A fitted model's guesses for real and hypothetical materials (not calculations).

tetragonal Mn3Cr2Ti (space group P4/mmm), (111) slab; an ML model of the study of adsorption in HSE06 (starting from r2SCAN's structures); energy of adsorption of CO from the Heyd–Scuseria–Ernzerhof (HSE06) functional: -2.19 eV
tetragonal Pd2PrGe2 (space group P4/nmm), (110) slab; ML-RPBE; ΔE_H (RPBE): -0.16 eV
Zr8Si (space group I4/mmm), (001) surface; an ML model of the study of adsorption in HSE06 (starting from r2SCAN's structures); energy of adsorption of CO from the Heyd–Scuseria–Ernzerhof (HSE06) functional: -3.70 eV
tetragonal ScTa4Ge (space group P4/mcc), (100) slab; ML-r²SCAN; r²SCAN adsorption energy of O: -3.28 eV